BaZrTiGeO$_{7}$ [C2, no. 5] by ML-r2SCAN => average electron effective mass 3 m0
Rb$_{2}$PdSeS$_{2}$ [C2/m, no. 12] by ML-r2SCAN+rVV10 => average electron effective mass 0.9 m0
Zn2SSe [R3m] by ML-r2SCAN+rVV10 => average electron effective mass 0.17 m0
Sr$_{2}$ScInS$_{5}$ [Cmc2$_{1}$, no. 36] by ML-r2SCAN => average electron effective mass 0.7 m0
zircosulfate (Zr(SO$_{4}$)$_{2}$·4H$_{2}$O) by ML-r2SCAN+rVV10 => average electron effective mass 6 m0
K$_{2}$NaLi$_{9}$S$_{6}$ [I4/mmm, no. 139] by ML-HSE06 with spin-orbit coupling where it matters, over all directions => average electron effective mass 0.5 m0
K$_{3}$BAs$_{2}$ [C2/c, no. 15] by ML-r2SCAN+rVV10 => average electron effective mass 0.7 m0
Al$_{2}$GeO$_{5}$ [Imm2, no. 44] by ML-r2SCAN => average electron effective mass 0.4 m0
CaMo$_{2}$O$_{7}$ [P2$_{1}$/c, no. 14] by ML-r2SCAN => average electron effective mass 8 m0
Cs$_{4}$K$_{8}$Zr$_{2}$SnO$_{12}$ [Cmce, no. 64] by ML-r2SCAN+rVV10 => average electron effective mass 0.5 m0
C12H6N4 [P-1] by ML-r2SCAN+rVV10 => average electron effective mass 4 m0
Ca$_{5}$(PO$_{4}$)$_{3}$Cl [P6$_{3}$/m, no. 176] by ML-r2SCAN => average electron effective mass 0.5 m0
ordered Mg$_{0.75}$Zn$_{0.25}$Se [C222$_{1}$, no. 20] by ML-r2SCAN => average electron effective mass 0.21 m0
barium tungstate [P2$_{1}$/m, no. 11] by ML-r2SCAN => average electron effective mass 2.0 m0
SrMgNiF$_{6}$ [P-31c, no. 163] by ML-r2SCAN+U => average electron effective mass 39 m0
CsK$_{2}$Tl$_{3}$Cl$_{6}$ [C2/m, no. 12] by ML-r2SCAN+rVV10 => average electron effective mass 0.6 m0
TlCrO4 [I41/a] by ML-r2SCAN+U => average electron effective mass 1.8 m0
C$_{6}$H$_{4}$Br$_{2}$ [P2$_{1}$/c, no. 14] by ML-r2SCAN+rVV10 => average electron effective mass 2.7 m0
La$_{2}$MgO$_{2}$Se$_{2}$ [P4$_{2}$/nmc, no. 137] by ML-r2SCAN+rVV10 => average electron effective mass 0.7 m0
BaZn(SO4)2 [P-1] by ML-r2SCAN => average electron effective mass 0.5 m0
C$_{10}$H$_{21}$NO$_{3}$ [P2$_{1}$, no. 4] by ML-r2SCAN+rVV10 => average electron effective mass 4 m0
AlNiCO$_{4}$ [P-1, no. 2] by ML-r2SCAN+U => average electron effective mass 14 m0
RbNaCaCl$_{4}$ [I4mm, no. 107] by ML-r2SCAN+rVV10 => average electron effective mass 0.5 m0
sodium selenide [Fm-3m, no. 225] by ML-r2SCAN+rVV10 => average electron effective mass 0.26 m0